Surrogate-model predictions for possibly hypothetical materials:

We ran ML-r2SCAN+rVV10 on Tl2Nb2O7 pyrochlore and found that its G-modulus is 76 GPa.